Values estimated by a neural network for possibly hypothetical materials (not simulated directly).

According to ML-HSE06, monoclinic SrTe2 in C2/c, no. 15 has a predicted E_gap of 0.73 eV.
At the ML-r2SCAN+rVV10 level, Ba2CdZrSe5 in Cmc21 shows an electron effective mass of 0.56 mₑ.
At the ML-HSE06+SOC level, Hg0.375Zn0.0625Cd0.5625Se/InGaP (93.75% In) grown on GaSb(001) (remark: this method failed a lab check) shows a VBO (first layer − the second layer) of -0.24 eV.
At the ML-r²SCAN level, monoclinic La2TlSbO6 in P21/c, no. 14 (300 K) shows an isotopically pure lattice thermal conductivity of 1.57 W/m·K.
According to ML-r2SCAN+rVV10, amorphous Si/Zr-doped SnO2 (12 cation % Si and 4 cation % Zr) (remark: a learned potential made the glass) has a ΔE_f of -1.93 eV per atom.
At the ML-r²SCAN level, hexagonal SnFeGa11Ti2La in P6/mmm, no. 191 shows a B_0 of 87 GPa.
According to ML-r2SCAN+rVV10, triclinic B14N4Br4Ti6 in P-1, no. 2 has a formation enthalpy of -1.00 eV per atom.
At the ML-r2SCAN+rVV10 level, cubic HfO2(111) on a CaF2(110) substrate (remark: this method failed a lab check) shows a work per unit area to separate the interface into two free surfaces of 1.09 J/m².
At the ML-r²SCAN level, monoclinic BiY3OF10 in Pm, no. 6 shows an electron effective mass of 2.35 mₑ.
According to ML-r2SCAN+rVV10, monoclinic Zn2Be2TeSe3 in C2, no. 5 has a κ_L (avg., isotopically pure, 300 K, r2SCAN-BTE) of 17.7 W/m·K.
According to ML-r2SCAN+rVV10 with HSE06 band edges, Cd vacancy in PbCd2S3 in P-3m1 (remark: further charges may be stable) has an ε(1-/0) − E_v of 0.02 eV.
According to ML-r²SCAN, Rb2Ca2Zr6O17 in P-43n has a high-frequency dielectric constant ε_∞ (r2SCAN) of 4.39.